Mg₃Al₃GaPdAu (#59) / ML-r²SCAN / interband ε2 (5 eV): 3.8
SrCa₁₂Pt₆ (#204) / ML-r²SCAN / interband ε2 (5 eV): 3.8